These calculated values have been blurred a little, so none is exact

Sc2O3 (space group Ia-3), interstitial arsenic diffusion, bixbyite, charge +5; approximate r2SCAN (remark: r2SCAN's barrier changed by -0.57 eV from the smaller supercell to the larger, so it may not be converged in the cell's size); diffusion barrier (in all three dimensions) 2.23 eV